BaSn4In2 [Cmmm] | ML-r2SCAN meta-GGA | predicted band gap 0.00 eV
Ba₈Ga₈O₁₉ [C2/m, #12] | ML-r2SCAN meta-GGA | predicted band gap 2.40 eV
Fr₂NbCl₆ [Fm3̄m, #225] | ML-r2SCAN+rVV10 | predicted band gap 0.36 eV
Li₂Y₂BeS₅ [P2₁/m, #11] | ML-r2SCAN meta-GGA | predicted band gap 1.94 eV
Ca₂SrU₃N₈ [R3m, #160] | ML-r2SCAN meta-GGA | predicted band gap 1.43 eV
Ta4TiSi2Mo5W2 [P1] | ML-r2SCAN meta-GGA | predicted band gap 0.00 eV
PdTe₄ [C2/m, #12] | ML-r2SCAN+rVV10 | predicted band gap 0.00 eV
SrSn₂O₃ [Pnma, #62] | ML-r2SCAN0 | predicted band gap 3.19 eV